Properties predicted by machine learning (not first-principles results):

Formula; Space group; Method; Shear modulus [GPa]
Ba2Zn3F10; C2/m; ML-r²SCAN; 31